Output of a DFT surrogate for real and hypothetical materials.

We ran ML-r2SCAN+rVV10 on the Au(111)/Sr<sub>2</sub>TiO<sub>4</sub>(001) interface (remark: this method failed a lab check) and found that its work of separation is 0.82 J/m².
When Tl(0001) on N-ended MoN(11−20) (δ-MoN structure) is calculated with ML-r2SCAN+rVV10 (remark: this method failed a lab check), the work of separation is 0.73 J/m².